Formula  Space group  Method  A^U
orthorhombic PdPt6Mg5  Immm  ML-r2SCAN  1.01
Sr3Ta4Ni3Mo3RuPt2  P21/m  ML-r2SCAN  0.73
rhombohedral HfRuAl5  R3m  ML-r2SCAN  0.121
Mg3SiN  Pm-3m  ML-r2SCAN  0.37